Approximate values: calculated results with some random noise added.

The binding energy (positive if they attract) (N_O(-1) + N_O(-1) → N_O–N_O(-2)) that approximate PBE0 assigns to the N–N complex (NO–NO) in cubic Sc2O3 is -0.44 eV.
The shift of the band offsets (AlAs less GaAs) obtained with approximate hybrid DFT (HSE06) for N in place of As at the interface of AlAs on GaAs(001) (1.56×10¹⁴ per cm²) is about 0.01 eV.
Next is the Si–Be complex (SiGa–BeGa) in CuAu-I ordered InGaAs2 (an ordered alloy) (remark: Be_Ga–Si_Ga(0) can rearrange into a lower defect), where approximate hybrid DFT (HSE06) puts the binding energy (positive if they attract) (between neutral defects) at about 0.55 eV.
Question: For Al diffusing interstitially in hexagonal La2O3 (q = +1) (remark: The lowest form's or the saddle's largest moves, in the smaller cell and then in HSE06, add up to over 0.8 Å, so HSE06's value is less sure), what is the migration barrier (within the (0 0 1) plane) in approximate hybrid DFT (HSE06)? Answer: about 1.21 eV.
For the shift of the band offsets (Si0.5Ge0.5 less Si) of C substituting for Ge or Si at the Si0.5Ge0.5/Si(110) heterointerface (1.19×10¹⁴ per cm²) (remark: the alloy is an ordered stand-in), approximate DFT (r2SCAN) yields about 0.0 eV.
With exchange and correlation described by approximate DFT (r2SCAN), the segregation energy (from the interior of Ge) for silicon occupying the germanium site at the interface of GaAs grown on (001)-oriented germanium (1.55×10¹⁴ per cm²) is about -0.01 eV.
For the transition level above valence band (+1/0) for the vacancy–P complex (VO–PSi) in zircon-type ZrSiO4, the approximate DFT (r2SCAN) value is 4.41 eV.
The approximate r2SCAN+rVV10 with HSE06 band edges value of the hole barrier for Zr(10-10) [P63/mmc] on a Se(10-10) [P3121] substrate (remark: this method failed a lab check: a barrier's change between two metals on one substrate) is 0.04 eV.
In approximate hybrid DFT (HSE06), the binding energy (positive if they attract) (between neutral defects) associated with the F–Ga complex (F(i)–Ga(Zr)) in baddeleyite (ZrO2) (remark: the host may rearrange around F_i(0); F_i can rearrange into a lower defect) is about 2.12 eV.
For the hole barrier from the lower sheet into the upper of WSeTe on WSi2N4 (remark: this method failed a lab check: barrier for holes), approximate r2SCAN+rVV10 with HSE06 band edges yields -1.14 eV.
Question: For the H–In complex (H(i)–In(Sn)) in rutile SnO2 (P42/mnm), what is the binding energy (positive if they attract) (between neutral defects) in approximate hybrid DFT (HSE06)? Answer: about 2.96 eV.
The approximate r2SCAN+rVV10 with HSE06 band edges functional places the hole barrier for SrSn(111) [Cmcm] on a SrAl4O7(110) [C2/c] substrate (remark: this method failed a lab check: a barrier's change between two metals on one substrate) at about 4.25 eV.
For the Sn–O complex (SnC–OC) in C (Fd-3m), the approximate DFT (r2SCAN) binding energy (positive if they attract) (O_C(+1) + Sn_C(0) → O_C–Sn_C(+1)) is 2.86 eV.
For CH on WSe2, the electron barrier from the lower sheet into the upper expected from approximate r2SCAN+rVV10 with HSE06 band edges is 2.11 eV.
Note that the approximate DFT (r2SCAN) lowest energy found relative to the nearest pair (charge -3, 4.41 Å apart) for As on Ge's site next to a vacancy of Ge in rutile GeO2 (P42/mnm) (remark: As_Ge–v_Ge can rearrange into a lower defect) is 1.20 eV.
